Learned estimates of DFT results for real and hypothetical materials (not simulated directly)

Task: estimate the ML-r2SCAN+U and HSE06 result for NaFe(SeO₄)F·2H₂O [P2₁/m, #11].
Answer: static dielectric constant 6.6